A fitted model's guesses.

amorphous Mg95Zr5 oxide
functional: ML-r2SCAN+rVV10
remark: a learned potential made the glass
density: 3.11 g/cm³

amorphous Sn41Zn36S18In5 oxide
functional: ML-r2SCAN+rVV10
remark: a learned potential made the glass
density: 5.57 g/cm³